These calculated values have been blurred a little, so none is exact

Crystal  Symmetry  Case  Method  Remark  Result
θ-alumina  -  (N_O + Hf_Al) complex  approximate HSE06  -  (0/-) defect level above the top of the valence band 5.7 eV
quartz (silica)  No. 154  (Mg_Si + C_O) complex  approximate HSE06  C_O–Mg_Si(-3) may not be converged  (2-/3-) defect level above the top of the valence band 6.23 eV
monoclinic HfO2  P21/c  In on Hf's site next to La on Hf's site  approximate HSE06  the host may rearrange around In_Hf–La_Hf(0)  (0/2-) defect level above the top of the valence band 1.16 eV